Machine-learning estimates for real and hypothetical materials

Calculations on VZr6Hf (Amm2) with ML-r²SCAN yield an absorptive part of the interband relative permittivity at 3 eV of 16.
With ML-r²SCAN, we obtain for Co7Nb (Fm-3m) an absorptive part of the interband relative permittivity at 3 eV of 23.